## C$_6$F$_5$N$_2$NaO$_6$ (C2)
ML-r2SCAN+rVV10 results
conduction-band effective mass: 9 mₑ

## NaInMnWO$_6$ (P2$_1$)
ML-r²SCAN results
estimated band-gap energy: 1.6 eV

## Ba$_2$AuO$_2$Cl (R$\bar{3}$m), (0001) face
ML-r²SCAN results
ionization potential: 5.7 eV

## Au(110)/LaPd$_3$(111) interface, lattice match 4
ML-r2SCAN+rVV10 results
remark: this method failed a lab check
work of separation (WoS): 2.7 J m-2

## BiAl3Te6 (P-31c), at a temperature of 300 K
ML-r²SCAN results
lattice thermal conductivity κ$_{pure}$ of isotopically pure material: 1.1 W/m·K

## shandite-type Ni$_3$In$_2$S$_2$
ML-r2SCAN+rVV10 results
ΔH$_f$: -0.5 eV atom⁻¹

## Cu3SbS4 (I-42m)
ML-r²SCAN results
bulk modulus: 76 GPa

## Sr$_2$PbI$_6$ (Pnma)
ML-r2SCAN+rVV10 and PBEsol+U results
electronic part of the relative permittivity (ε$_{el}$): 5.0

## CH$_2$O$_2$ (Pna2$_1$)
ML-r2SCAN+rVV10 results
shear modulus G: 9 GPa

## monolayer WS$_2$/a-Sr$_{0.8}$In$_{0.2}$O$_{1.1}$ interface
ML-r2SCAN with hybrid band edges results
remark: a learned potential made the glass; this method failed a lab check
conduction band step from WS$_2$ to Sr$_{0.8}$In$_{0.2}$O$_{1.1}$: 2.3 eV

## Hf3Ta2Ti3Sn8Sb8 (P-3m1)
ML-r²SCAN results
bulk modulus: 92 GPa

## GdScO$_3$ (R3c)
ML-HSE06, on the structure from r2SCAN+U results
electronic part of the relative permittivity (ε$_{el}$): 4.1

## Sr$_2$Gd$_3$AlP$_2$O$_{13}$ (P$\bar{1}$)
ML-evGW0 results
estimated band-gap energy: 8.0 eV

## Sr$_3$NiIrO$_6$ (R$\bar{3}$c)
ML-r2SCAN+U results
remark: without LO-TO splitting
highest Γ-point phonon frequency: 649 cm-1

## monolayer MoSSe (S side down) contacted by Ru(11$\bar{2}$0)
ML-r2SCAN+rVV10 with HSE06 band edges results
remark: this method failed a lab check
φ$_{Bn}$: 0.8 eV

## Hf$_3$FeN (R$\bar{3}$m)
ML-r²SCAN results
plasma energy: 2.1 eV

## IrAg$_2$ (Cmcm), (130) face
ML-r2SCAN+rVV10 results
workfunction: 4.8 eV

## Na$_2$Ra$_3$HgSb$_2$Te$_2$ (P$\bar{3}$m1), neutral tellurium vacancy defect (VTe), Te-rich
ML-r²SCAN results
E$_f$: 4.2 eV

## NbIn$_2$Tc (P2/m), (001) face
ML-r²SCAN results
surface energy σ: 0.6 J m-2

## ZnGa2S4 (P-1), (011) surface
ML-r²SCAN results
ionization potential: 6.6 eV

## amorphous Ta72Te14Ti9Nb5 oxide
ML-r²SCAN results
remark: a learned potential made the glass
static dielectric constant: 20

## RuAl$_2$(111) grown on Ag$_3$PS$_4$(100)
ML-r2SCAN+rVV10 with HSE06 band edges results
valence band step from Ag$_3$PS$_4$ to RuAl$_2$: 1.7 eV

## Al2Ga11Sb7As6 (Fdd2)
ML-r²SCAN results
ε$_s$: 15

## CsRb2Ce3Sc3S15 (R3)
ML-DD-r2SCANH with spin-orbit coupling results
estimated band-gap energy: 2.0 eV

## P4/nmm CaHBr(001) on Cmc21 Sr2Nb2O7(010)
ML-r2SCAN+rVV10 with HSE06 band edges results
valence band step from Sr$_2$Nb$_2$O$_7$ to CaHBr: 0.4 eV

## Sr$_4$FeNbO$_8$ (Cmmm), at 300 K
ML-r2SCAN+U results
lattice thermal conductivity κ$_{pure}$ of isotopically pure material: 2.4 W/m·K

## interface between VNi$_2$Ga and AlP(110)
ML-r²SCAN results
interfacial energy: 0.7 J m-2

## AuGe$_2$ (Pa$\bar{3}$), (100) face
ML-RPBE results
ΔE_H (RPBE): 0.2 eV

## Ag$_2$ZnSiS$_4$ (Pmn2$_1$), zinc-on-silver antisite (ZnAg)
ML-HSE06 results
remark: further charges may be stable
(+/0) level relative to the valence band maximum: 2.5 eV

## Cs$_6$SiGeSe$_{13}$ (P2$_1$), (10$\bar{2}$) face, from the bulk band edges
ML-r2SCAN+rVV10 results
ionization potential: 4.2 eV

## Hf$_3$Te$_2$(001)/Mg$_4$Ta$_2$O$_9$(0001) interface
ML-r2SCAN+rVV10 results
remark: this method failed a lab check
work of separation (WoS): 0.4 J m-2

## Li$_5$Ta$_3$O$_{10}$ (P$\bar{1}$), (10$\bar{4}$) face
ML-RPBE results
ΔE_O (RPBE): 2.7 eV